Estimates for ideal, clean interfaces

At the surrogate r2SCAN+rVV10 level, ZrSe3(101)/YScO3(001) shows an ideal work of separation (W_sep) of 0.75 J/m².

According to surrogate r2SCAN+rVV10, P2/c ScTaO4(11-1) on Ibam Ba2ZnAs2(010) has an ideal work of separation (W_sep) of 0.75 J/m².

According to surrogate r2SCAN+rVV10, TaNi2(110)/LaCd(110) has an ideal work of separation (W_sep) of 2.92 J/m².

According to surrogate r2SCAN+rVV10, MgB2(10-11)/Y5Si3(0001) has an ideal work of separation (W_sep) of 2.69 J/m².

At the surrogate r2SCAN+rVV10 level, HfS3(001)/GdNbO4(010) shows an ideal work of separation (W_sep) of 0.25 J/m².

According to surrogate r2SCAN+rVV10, Fm-3m HfN(100) on P-6m2 WC(10-10) has an ideal work of separation (W_sep) of 3.55 J/m².

At the surrogate r2SCAN+rVV10 level, SrTiN2(001)/AgScSe2(10-14) shows an ideal work of separation (W_sep) of 0.99 J/m².

According to surrogate r2SCAN+rVV10, NdTe(100)/Th(100) has an ideal work of separation (W_sep) of 1.37 J/m².

According to surrogate r2SCAN+rVV10, Cu3Ge(001)/ZrSiSe(001) has an ideal work of separation (W_sep) of 0.75 J/m².

At the surrogate r2SCAN+rVV10 level, Fd-3m MgCu2(110) on Fm-3m Al(110) shows an ideal work of separation (W_sep) of 3.14 J/m².

According to surrogate r2SCAN+rVV10, Pm-3m TmIn3(100) on P6/mmm ZrB2(0001) has an ideal work of separation (W_sep) of 3.54 J/m².

According to surrogate r2SCAN+rVV10, Fm-3m Ac(111) on F-43m ZnSe(110) (remark: this method failed a lab check: work of separation) has an ideal work of separation (W_sep) of 1.44 J/m².

According to surrogate r2SCAN+rVV10, TaNi3(010)/Sb2Te(0001) has an ideal work of separation (W_sep) of 2.69 J/m².

At the surrogate r2SCAN+rVV10 level, Sr2Ta2O7(010)/AlF3(11-20) shows an ideal work of separation (W_sep) of 0.73 J/m².

At the surrogate r2SCAN+rVV10 level, P6/mmm MgB2(0001) on Fm-3m Pt(111) shows an ideal work of separation (W_sep) of 4.46 J/m².

According to surrogate r2SCAN+rVV10, Ru5Si3(110)/CuAlSe2(110) (remark: this method failed a lab check: work of separation) has an ideal work of separation (W_sep) of 2.22 J/m².

According to surrogate r2SCAN+rVV10, Ni3Sn4(100)/CdP2(010) (remark: this method failed a lab check: work of separation) has an ideal work of separation (W_sep) of 1.42 J/m².

At the surrogate r2SCAN+rVV10 level, P4/nmm LiOH(001) on I4/mmm K2HgO2(001) shows an ideal work of separation (W_sep) of 0.42 J/m².

According to surrogate r2SCAN+rVV10, RbI(100)/CuSbS2(100) has an ideal work of separation (W_sep) of 0.22 J/m².

At the surrogate r2SCAN+rVV10 level, SrRuO3(100)/CaAg(001) shows an ideal work of separation (W_sep) of 2.74 J/m².

At the surrogate r2SCAN+rVV10 level, Pm-3m AuZn(100) on I41md TaAs(103) shows an ideal work of separation (W_sep) of 1.82 J/m².

According to surrogate r2SCAN+rVV10, Ti2N(111)/CuAu(001) has an ideal work of separation (W_sep) of 3.75 J/m².

At the surrogate r2SCAN+rVV10 level, hexagonal Si3N4(0001)/CdCl2(0001) shows an ideal work of separation (W_sep) of 0.33 J/m².

At the surrogate r2SCAN+rVV10 level, ScAl3(110)/Zr(0001) shows an ideal work of separation (W_sep) of 3.34 J/m².

At the surrogate r2SCAN+rVV10 level, YB6(110)/AgAlO2(10-10) (remark: this method failed a lab check: work of separation) shows an ideal work of separation (W_sep) of 2.14 J/m².

At the surrogate r2SCAN+rVV10 level, ZrAl3(001)/ErSb(100) shows an ideal work of separation (W_sep) of 1.48 J/m².

According to surrogate r2SCAN+rVV10, Nb3Au(110)/MoSi2(101) has an ideal work of separation (W_sep) of 4.46 J/m².

At the surrogate r2SCAN+rVV10 level, Ta2C(0001)/SrAl4O7(100) (remark: this method failed a lab check: work of separation) shows an ideal work of separation (W_sep) of 1.84 J/m².

At the surrogate r2SCAN+rVV10 level, Ti5Si3(10-10)/Nd2O3(0001) (remark: this method failed a lab check: work of separation) shows an ideal work of separation (W_sep) of 2.09 J/m².

According to surrogate r2SCAN+rVV10, LaZn5(11-21)/tetragonal MoO2(001) has an ideal work of separation (W_sep) of 2.05 J/m².

According to surrogate r2SCAN+rVV10, Pm-3m NiAl(110) on P4/mbm YB4(100) has an ideal work of separation (W_sep) of 2.15 J/m².

According to surrogate r2SCAN+rVV10, Ti2O(0001)/Ba3SnO(110) has an ideal work of separation (W_sep) of 1.27 J/m².